Neural-network predictions for known or invented materials (not simulated directly):

With ML-r2SCAN+rVV10, we obtain for GaAg2Te2PS2 (space group C2, no. 5) a conduction-band effective mass of 0.34 m_e.